Estimates for ideal, clean interfaces

Be(0001) deposited on SiGe(110) / ML-estimated r2SCAN+rVV10 (remark: this method failed a lab check: work of separation) / interface separation energy 2.09 J/m^2
Fm-3m ThN(100) on P4/nmm SnO(001) / ML-estimated r2SCAN+rVV10 (remark: this method failed a lab check: work of separation) / interface separation energy 1.02 J/m^2
Fm-3m Pb(100) on R-3c Al2O3(01-12) / ML-estimated r2SCAN+rVV10 (remark: this method failed a lab check: work of separation) / interface separation energy 0.6 J/m^2
PtSn2(110) deposited on LaZn(110) / ML-estimated r2SCAN+rVV10 / interface separation energy 2.04 J/m^2
WN(0001) deposited on Sn(100) / ML-estimated r2SCAN+rVV10 / interface separation energy 3.24 J/m^2
Zr(0001) in contact with Re-terminated ReB2(0001) / ML-estimated r2SCAN+rVV10 (remark: this method has passed no lab check, and failed one on pairs that react) / work of interfacial separation per unit area 4.84 J/m^2
Ti2GaN(10-11) deposited on Pt(100) / ML-estimated r2SCAN+rVV10 / interface separation energy 4.61 J/m^2
P-6m2 MoC(11-20) on Aem2 Ta3S2(010) / ML-estimated r2SCAN+rVV10 / interface separation energy 1.43 J/m^2
Cu2CdSnTe4(001) deposited on hexagonal MoTe2(0001) / ML-estimated r2SCAN+rVV10 / interface separation energy 0.3 J/m^2
InGaO3(10-10) deposited on MoSe2(0001) / ML-estimated r2SCAN+rVV10 / interface separation energy 0.38 J/m^2
Ti5Si3(10-10) deposited on Nb(110) / ML-estimated r2SCAN+rVV10 / interface separation energy 4.23 J/m^2
InAs(110) deposited on CdSnAs2(110) / ML-estimated r2SCAN+rVV10 / interface separation energy 1.35 J/m^2